Machine-learning estimates, not calculations

1. Pt(110) (Fm-3m) grown on RhTe(10-10) (P6_3/mmc): ML-predicted r2SCAN+rVV10 separation work 2.5 J/m^2